These calculated values have been blurred a little, so none is exact.

[approximate DFT-HSE06] The metastable transition level above valence band (-3/-4) for a La vacancy next to a Si-for-La substitution in A-type La2O3 (remark: the host may rearrange around Si_La–v_La(-4); Si_La–v_La(-4) may not be converged; Si_La–v_La can rearrange into a lower defect) is about 4.08 eV.
Density functional theory with approximate DFT-HSE06 puts the metastable transition level above valence band (+3/+2) for C on O's site next to Sn on Ga's site in beta-Ga2O3 (C2/m) at about 1.74 eV.
The value we adopt for the approximate DFT-r2SCAN metastable transition level above valence band (+1/0) of a Ge-for-Zr substitution next to a Cl-for-O substitution in monoclinic ZrO2 (P2_1/c) is 2.8 eV.
Applied to F on O's site next to interstitial H in HfZrO4 (Pc, an ordered alloy), approximate DFT-r2SCAN gives the metastable transition level above valence band (0/-1) as about 4.1 eV.
The entry for Si on the N site next to an Al-for-Si substitution in beta-Si3N4 records the approximate DFT-r2SCAN metastable transition level above valence band (+2/+1) as 1.23 eV.
In this work, the metastable transition level above valence band (-1/-2) for a Hf vacancy next to a F-for-O substitution in HfO2 (Pca2_1) (remark: F_O–v_Hf can rearrange into a lower defect) at the approximate DFT-r2SCAN level is 1.0 eV.
If approximate DFT-HSE06 is used for the H interstitial next to a Ta-for-Zr substitution in baddeleyite (ZrO2), the resulting metastable transition level above valence band (+2/+1) is 4.34 eV.
